Machine-learning estimates, not calculations

Formula; Symmetry; System; Theory; Migration barrier [eV]
cubic ZnS; F-43m, No. 216; diffusion of the N_S-V_S complex, zinc-blende, q=+1; ML-DFT (r2SCAN); 1.99
tetragonal SnO2; P4_2/mnm, No. 136; K diffusing interstitially, rutile, q=+1; estimated hybrid DFT (HSE06); 0.28
tetragonal GeO2; P4_2/mnm, No. 136; Ar diffusing interstitially, rutile, q=+2; ML-hybrid DFT (HSE06); 0.95
Ge; Fd-3m; Cu migration by the vacancy mechanism, diamond-cubic, on Ge's site, paired with a vacancy of Ge, charge +1; ML-DFT (r2SCAN); 0.74
cubic ZnSe; F-43m, No. 216; diffusion of the As_Se-V_Se complex, zinc-blende, q=+1; estimated DFT (r2SCAN); 1.72
monoclinic HfO2; P2_1/c, No. 14; Pd diffusing interstitially, monoclinic, q=+3; surrogate DFT (r2SCAN); 3.51
trigonal La2O3; P-3m1, No. 164; Lu diffusing interstitially, hexagonal, q=+3; ML-estimated DFT (r2SCAN); 1.59
cubic Cu2O; Pn-3m, No. 224; P diffusing interstitially, cuprite, q=+1; ML-predicted DFT (r2SCAN); 1
SiC; P63mc; N migration by the interstitial mechanism, 4H, charge -3; surrogate hybrid DFT (HSE06); 2.62
cubic InP; F-43m, No. 216; Se diffusing interstitially, zinc-blende, q=+1; surrogate DFT (r2SCAN); 1.1
cubic GaAs; F-43m, No. 216; Si diffusing interstitially, zinc-blende, q=+1; ML-estimated DFT (r2SCAN); 0.82
cubic Sc2O3; Ia-3, No. 206; Co diffusing interstitially, bixbyite, q=+1; ML-predicted hybrid DFT (HSE06); 1.32
orthorhombic Si2N2O; Cmc2_1, No. 36; Ag diffusing interstitially, orthorhombic, q=+2; ML-hybrid DFT (HSE06); 0.7
Al2O3; C2/m; Co migration by the interstitial mechanism, θ-phase, charge +1; ML-DFT (r2SCAN); 0.3
hexagonal BeO; P6_3mc, No. 186; Ta diffusing interstitially, wurtzite, q=+3; ML-estimated DFT (r2SCAN); 2.01
Ga2O3; C2/m; P migration by the interstitial mechanism, β-phase, charge +1; ML-estimated DFT (r2SCAN); 1.07